ML estimates for known or invented materials (not simulated directly)

[ML-r2SCAN+rVV10] KN3O3Pa2Th (C2/m): net magnetic moment = 0.00 μB/atom
[ML-r2SCAN+rVV10] SrBi2As (P4/mmm): interband ε2 (5 eV) = 4.9